Estimated by a model fitted to DFT

{"formula": "film of lanthanum(0001) (P63/mmc) on Cd2GeAs4(100) (Pnma)", "xc": "ML-estimated r2SCAN+rVV10", "remark": "this method failed a lab check: work of separation", "W_sep [J/m^2]": 2.1}
{"formula": "film of yttrium orthosilicate (10-1) (C2/c) on barium sulfide (100) (Fm-3m)", "xc": "ML-estimated r2SCAN+rVV10", "W_sep [J/m^2]": 1.17}
{"formula": "film of Hf5Te4(110) (I4/m) on silicon disulfide (010) (Ibam)", "xc": "ML-estimated r2SCAN+rVV10", "remark": "this method failed a lab check: work of separation", "W_sep [J/m^2]": 0.37}
{"formula": "film of HoRh(110) (Pm-3m) on NaTmS2(10-14) (R-3m)", "xc": "ML-estimated r2SCAN+rVV10", "remark": "this method failed a lab check: work of separation", "W_sep [J/m^2]": 1.4}